formula	space group	functional	predicted bandgap [eV]
AlCu3BO6	Fdd2	ML-GW (G₀W₀@r2SCAN)	2.42
K2WO3(SO3)	Pnma	ML-HSE	4.71